Every entry in this file is a machine-learned estimate of what the listed functional would return, not a calculated or measured result. Some random noise has been added.

System: a film of Re (0001) on MgWO4 (-111) (wolframite type) with nitrogen at a coverage of 2/3 ML at the interface (remark: this method failed a lab check: a work of adhesion's change between two substrates); functional: ML-predicted r2SCAN+rVV10; relaxed work of adhesion: 0.39 J/m2.
If ML-predicted r2SCAN+rVV10 is used for the Mo (110)/Mo-terminated Mo2B (001) (CuAl2 type) interface after the addition of 8.2e14 atoms/cm² of nitrogen (remark: this method has passed no lab check, and failed one on pairs that react), the resulting film-substrate work of separation (including relaxation, with the impurity remaining on the surface where it is more stable) is 4.30 J/m2.
For a system consisting of Pb (111)/Hf-terminated HfB2 (0001) (aluminium diboride type) with titanium at a coverage of 3/4 ML between film and substrate (remark: not checked against measurements), the ML-predicted r2SCAN meta-GGA relaxed work of separation (cost per unit area of detaching the film, with the impurity on the more favourable face) is about 2.7 J/m2.
Within ML-predicted r2SCAN meta-GGA, the relaxed separation work for the V (110)/Hf-terminated SrHfO3 (101) (orthorhombic perovskite type) junction incorporating aluminum at 3/4 monolayer coverage (remark: not checked against measurements) comes to about 0.98 J/m2.
Checked the ML-predicted r2SCAN meta-GGA relaxed adhesion energy (work per area to split the interface, minimized over which surface keeps the impurity) for AlF3 (01-12) (rhombohedral trifluoride type) covered first with titanium at a coverage of 0.90 ML and then with Pt (111) (remark: not checked against measurements) and got 0.6 J/m2.
Here the relaxed work of separation for Sn (100) deposited over 4.7e14 atoms/cm² of carbon on HfO2 (001) (baddeleyite structure) (remark: this method failed a lab check: a work of adhesion's change between two substrates) is given by ML-predicted r2SCAN+rVV10 as 0.88 J/m2.
The ML-predicted r2SCAN+rVV10 number for the separation energy per unit area (after relaxation, impurity kept on the side that minimizes the energy) of the Ni (111)/HfO2 (001) (baddeleyite structure) interface with 2.5e14 nitrogen atoms per square centimetre (remark: this method failed a lab check: a work of adhesion's change between two substrates) is about 1.6 J/m2.
We consider the Ru (0001)/MoO2 (010) (tugarinovite type) interface with 8.7 atoms/nm² of sulfur (remark: this method has passed no lab check, and failed one on pairs that react), for which the ML-predicted r2SCAN+rVV10 work of adhesion (energy per area to part the interface into relaxed surfaces, leaving the impurity where the energy is lower) is about 0.4 J/m2.
The ML-predicted r2SCAN meta-GGA number for the relaxed work of adhesion of the interface between RuAl (110) and CaF2 (110) (fluorite type) containing 6.0 atoms/nm² of boron (remark: not checked against measurements) is 0.76 J/m2.
If you need the relaxed separation work for an interface holding sulfur at 2.7 atoms per nm² between In (101) and Nb-terminated NbB2 (0001) (aluminium diboride type) (remark: this method has passed no lab check, and failed one on pairs that react), ML-predicted r2SCAN+rVV10 gives 2.4 J/m2.
According to ML-predicted r2SCAN+rVV10, the relaxed separation work for a film of Mg (0001) on Sc2O3 (110) (bixbyite type) with 12.5 oxygen atoms per square nanometre at the interface (remark: this method failed a lab check: a work of adhesion's change between two substrates) equals 1.7 J/m2.
ML-predicted r2SCAN+rVV10 work of separation (relaxed separated slabs minus the joined interface, per unit area, with the impurity on its preferred side) for the Tl (0001)-on-B-terminated W2B (001) (CuAl2 type) interface carrying oxygen at an areal density of 11.4 nm^-2 (remark: this method has passed no lab check, and failed one on pairs that react): about 0.84 J/m2.
For a system consisting of Ru (0001) bonded to B-terminated HfB2 (0001) (aluminium diboride type) with 3.4 fluorine atoms per square nanometre in between (remark: this method has passed no lab check, and failed one on pairs that react), the ML-predicted r2SCAN+rVV10 work of separation is 2.9 J/m2.
We report the ML-predicted r2SCAN meta-GGA work of separation (relaxed separated slabs minus the joined interface, per unit area, with the impurity on its preferred side) for a layer of NiAl (110) on a substrate of WSi-terminated W5Si3 (110) (W5Si3 type) with boron at 1/3 monolayer coverage sandwiched between them (remark: not checked against measurements) as about 2.8 J/m2.
With ML-predicted r2SCAN meta-GGA, the relaxed separation work (lower of the values for leaving the impurity on the film or on the substrate) for a film of Pd (111) on HfO2 (210) (polar orthorhombic hafnia structure) with sulfur at 1.00 monolayer coverage at the interface (remark: not checked against measurements) is about 0.18 J/m2.
According to ML-predicted r2SCAN meta-GGA, the relaxed work of separation (cost per unit area of detaching the film, with the impurity on the more favourable face) for the Sb (0001)/La2O3 (0001) (A-type sesquioxide type) interface with 12.5 atoms/nm² of fluorine (remark: not checked against measurements) equals 0.64 J/m2.
